Learned estimates of DFT results for materials that may not exist (not calculations)

Crystal & Symmetry & Method & Remark & κ$_{min}$ [W/(m·K)] \\
\hline
Al20VNi3 & I4/mcm & ML-r²SCAN & probably metallic, and in good metals electrons carry most of the heat & 1.4 \\
AuIrPdZn$_{3}$Zr$_{3}$ & P$\bar{6}$, No. 174 & ML-r²SCAN & probably metallic, and in good metals electrons carry most of the heat & 0.76 \\
AuLa$_{3}$Se$_{7}$Sn & P6$_{3}$, No. 173 & ML-r2SCAN+rVV10 & - & 0.48 \\
Pd2SiZn8 & Immm & ML-r²SCAN & probably metallic, and in good metals electrons carry most of the heat & 0.80 \\
Au$_{3}$La$_{2}$MgSi$_{4}$ & P$\bar{4}$m2, No. 115 & ML-r²SCAN & probably metallic, and in good metals electrons carry most of the heat & 0.70 \\
Al$_{12}$LaPd$_{8}$Sc$_{7}$ & P1, No. 1 & ML-r²SCAN & probably metallic, and in good metals electrons carry most of the heat & 1.0 \\
Tb3NiPd2Fe3 & P4/mmm & ML-r²SCAN & probably metallic, and in good metals electrons carry most of the heat & 0.63 \\
SrMgTa2Zn & I-4m2 & ML-r²SCAN & probably metallic, and in good metals electrons carry most of the heat & 0.55 \\
CuO$_{3}$Ru & Pmmm, No. 47 & ML-r²SCAN & probably metallic, and in good metals electrons carry most of the heat & 1.6 \\
BaMn$_{2}$PbSe$_{5}$ & P4/mmm, No. 123 & ML-r2SCAN+rVV10 & - & 0.42 \\
C$_{18}$H$_{32}$BiBr$_{2}$O$_{8}$P$_{2}$ & P$\bar{1}$, No. 2 & ML-r2SCAN+rVV10 & - & 0.76 \\
CaNdNiO$_{6}$Ta & P$\bar{1}$, No. 2 & ML-r2SCAN+U & - & 1.4 \\
barium hexafluorophosphate & P$\bar{1}$, No. 2 & ML-r2SCAN+rVV10 & - & 0.73 \\
Al$_{5}$LaRh$_{2}$ & Immm, No. 71 & ML-r²SCAN & probably metallic, and in good metals electrons carry most of the heat & 0.9 \\
CRu$_{6}$V$_{2}$ & Fm$\bar{3}$m, No. 225 & ML-r²SCAN & probably metallic, and in good metals electrons carry most of the heat & 1.5 \\
Na3Fe(TeO4)3 & R-3m & ML-r2SCAN+U & - & 1.5 \\
Ru$_{5}$Zr & Amm2, No. 38 & ML-r²SCAN & probably metallic, and in good metals electrons carry most of the heat & 1.2 \\
Al$_{2}$MnTi$_{3}$ & Cmmm, No. 65 & ML-r²SCAN & probably metallic, and in good metals electrons carry most of the heat & 1.3 \\
La$_{4}$Pt$_{4}$Sr & I4/m, No. 87 & ML-r²SCAN & probably metallic, and in good metals electrons carry most of the heat & 0.34 \\
Ga$_{6}$Ir$_{3}$RuTi$_{6}$ & Cmmm, No. 65 & ML-r²SCAN & probably metallic, and in good metals electrons carry most of the heat & 1.0 \\
In$_{4}$PdRh$_{3}$ & I4/mmm, No. 139 & ML-r²SCAN & probably metallic, and in good metals electrons carry most of the heat & 0.70 \\
CrMn$_{7}$Pd$_{3}$Ti$_{4}$V$_{6}$ & P4/mmm, No. 123 & ML-r²SCAN & probably metallic, and in good metals electrons carry most of the heat & 1.1 \\
F$_{7}$HfPu & P2$_{1}$, No. 4 & ML-r2SCAN+U & - & 0.64 \\
CaGaNi$_{4}$V$_{2}$ & P$\bar{3}$m1, No. 164 & ML-r²SCAN & probably metallic, and in good metals electrons carry most of the heat & 1.0 \\